Estimates, from a fitted model

Among its properties, B14 O33 Sr12 has an ML-estimated highest phonon frequency of 1402 cm⁻¹.
The ML-estimated maximum zone-centre phonon frequency of CuCl2N3, for what it's worth, is 1060 cm-1.
OK so CaTmGeH has an ML-estimated highest zone-center phonon frequency of 791 cm⁻¹.
ML-estimated highest phonon frequency ω_max [Al4 Bi2 S9] = 610 cm⁻¹
OK so GdAl0.4Fe0.6O3 has an ML-estimated highest zone-center phonon frequency of 740 cm-1.
Keep in mind that the ML-estimated highest optical phonon frequency of Rb1 Tb1 is 15.8 meV.
The ML-estimated highest zone-centre phonon frequency of Br1 O5 V1 is close to 963 cm⁻¹.
# ML-estimated highest zone-center phonon frequency of Cd1 O4 Se1: 27.3 THz